crystal; functional; remark; result
interface of CdTe with Hg0.375Cd0.625S0.25Te0.75, (001) orientation, at the in-plane lattice constant of CdTe; ML-HSE06+SOC; this method failed a lab check; conduction band offset Ec(Hg0.375Cd0.625S0.25Te0.75) − Ec(CdTe) -0.68 eV
interface of InP0.3125As0.6875 with AlSb0.3125As0.6875, (001) orientation, at the in-plane lattice constant of GaAs0.3125Sb0.6875; ML-HSE06+SOC; this method failed a lab check; conduction band offset Ec(AlAs0.6875Sb0.3125) − Ec(InAs0.6875P0.3125) 0.81 eV